Estimated by a model fitted to DFT

We ran ML-estimated r2SCAN+rVV10 on trigonal SiO2 (10-11) on tetragonal BaTiO3 (110) and found that its work of separation is 2.69 J/m2.
We ran ML-estimated r2SCAN+rVV10 on TbAs (100) on MoC (11-20) and found that its work of separation is 2.28 J/m2.
We ran ML-estimated r2SCAN+rVV10 on Cu3Al (021) on MgO (100) (remark: this method failed a lab check: work of separation) and found that its work of separation is 0.83 J/m2.
We ran ML-estimated r2SCAN+rVV10 on Fm-3m BaS(100) on I4/mmm SrO2(001) and found that its work of separation is 0.52 J/m2.
We ran ML-estimated r2SCAN+rVV10 on Zn2SnO4 (010) [spinel (110)] on CuGaTe2 (110) and found that its work of separation is 1.17 J/m2.
When P6/mmm ThNi2(10-11) on P63/mmc Re(10-10) is calculated with ML-estimated r2SCAN+rVV10, the work of separation is 4.09 J/m2.
We ran ML-estimated r2SCAN+rVV10 on MgAg (100) on LiO (10-12) (remark: this method failed a lab check: work of separation) and found that its work of separation is 5.04 J/m2.
We ran ML-estimated r2SCAN+rVV10 on Yb (110) on Sc2Se3 (001) (remark: this method failed a lab check: work of separation) and found that its work of separation is 1.47 J/m2.
We ran ML-estimated r2SCAN+rVV10 on CsAgO (110) on HfS2 (0001) and found that its work of separation is 0.37 J/m2.
We ran ML-estimated r2SCAN+rVV10 on LaRh2 (110) on ZnSiAs2 (110) (remark: this method failed a lab check: work of separation) and found that its work of separation is 2.57 J/m2.
When NbIr3 (111) on Ge (100) is calculated with ML-estimated r2SCAN+rVV10 (remark: this method failed a lab check: work of separation), the work of separation is 3.06 J/m2.
When NiSb2 (101) on ZrRu (100) is calculated with ML-estimated r2SCAN+rVV10, the work of separation is 3.1 J/m2.
When HfMo2 (110) on Rb3AuO (110) is calculated with ML-estimated r2SCAN+rVV10 (remark: this method failed a lab check: work of separation), the work of separation is 1.93 J/m2.
When Li3As (10-10) on Ca2PI (0001) is calculated with ML-estimated r2SCAN+rVV10, the work of separation is 0.31 J/m2.
We ran ML-estimated r2SCAN+rVV10 on Pm-3m Sc3InN(100) on P42/mnm FeF2(001) (remark: this method failed a lab check: work of separation) and found that its work of separation is 2.62 J/m2.
We ran ML-estimated r2SCAN+rVV10 on Mg (10-10) on ScTe (10-10) and found that its work of separation is 0.51 J/m2.
We ran ML-estimated r2SCAN+rVV10 on Mo2N (101) on Cu2MgSiSe4 (010) (remark: this method failed a lab check: work of separation) and found that its work of separation is 1.91 J/m2.
We ran ML-estimated r2SCAN+rVV10 on BaMg2As2 (0001) on TlCl (100) and found that its work of separation is 0.41 J/m2.
We ran ML-estimated r2SCAN+rVV10 on NiAs (10-10) on BaCeO3 (001) (remark: this method failed a lab check: work of separation) and found that its work of separation is 0.89 J/m2.
We ran ML-estimated r2SCAN+rVV10 on V3Sn (111) on AlB2-type YSi2 (11-20) and found that its work of separation is 3.38 J/m2.
When TiC (100) on NiSi (111) is calculated with ML-estimated r2SCAN+rVV10, the work of separation is 2.74 J/m2.
When MgAs4 (100) on Si3Ge (110) [diamond structure (100)] is calculated with ML-estimated r2SCAN+rVV10, the work of separation is 1.33 J/m2.
When P63/m Si3N4(11-20) on P21/c Bi2O3(010) is calculated with ML-estimated r2SCAN+rVV10, the work of separation is 1.5 J/m2.
When In (101) on FeBO3 (10-14) is calculated with ML-estimated r2SCAN+rVV10 (remark: this method failed a lab check: work of separation), the work of separation is 0.78 J/m2.